# Machine-learning estimates for materials that may not exist (not first-principles results)

Au₂ClCs₂I₈In in C2/m | ML-r2SCAN+rVV10 | cohesive energy per atom 2.52 eV per atom
silver bismuth oxide AgBiO₂ in R3̄m | ML-r2SCAN+rVV10 | cohesive energy per atom 3.65 eV per atom
scandium iridium hydride Sc₆Ir₂H in P2₁/c | ML-r2SCAN | cohesive energy per atom 5.26 eV per atom
Hf18As2N in P-31m | ML-r2SCAN | cohesive energy per atom 6.36 eV per atom
potassium tantalum sulfide KTaS₄ in P3₁ | ML-r2SCAN | cohesive energy per atom 4.46 eV per atom
Ta6W3Al in P4/mmm | ML-r2SCAN | cohesive energy per atom 7.62 eV per atom
CdO₂Rh in Fm3̄m | ML-r2SCAN | cohesive energy per atom 3.90 eV per atom
PbHgS3 in Pnma | ML-r2SCAN+rVV10 | cohesive energy per atom 2.86 eV per atom
BiCa₁₇Cl₂₁I₃Li₁₄P₇ in P4̄m2 | ML-r2SCAN+rVV10 | cohesive energy per atom 3.97 eV per atom
cesium sodium antimonide Cs₃NaSb₂ in C2/c | ML-r2SCAN+rVV10 | cohesive energy per atom 2.10 eV per atom
intermetallic Ca₆VPd₈ in Fm3̄m | ML-r2SCAN | cohesive energy per atom 3.93 eV per atom
intermetallic Fe₈Rh₂Ag in P1̄ | ML-r2SCAN | cohesive energy per atom 4.65 eV per atom
lanthanum gallium chromium oxide La₂GaCrO₆ in P2₁/c | ML-r2SCAN | cohesive energy per atom 6.23 eV per atom
iridium chromium antimonide IrCr₂Sb₆ in P1̄ | ML-r2SCAN+rVV10 | cohesive energy per atom 3.63 eV per atom
H₁₅N₁₆PdS₄ in P1̄ | ML-r2SCAN+rVV10 | cohesive energy per atom 3.64 eV per atom
intermetallic Hf₃Ti₄Sn₂ in C2/m | ML-r2SCAN | cohesive energy per atom 5.19 eV per atom